Estimated by a model fitted to DFT

| compound | system | functional | remark | result |
|---|---|---|---|---|
| monoclinic HfO2 | K atom at an interstitial site next to interstitial Li | ML-estimated HSE06 | shallow levels aren't counted | +2/0 level, VBM-referenced 5.07 eV |
| corundum (Al2O3) | Fe on Al's site next to Zr on Al's site | surrogate HSE06 | shallow levels aren't counted | ε(-1/-2) − E_V 7.24 eV |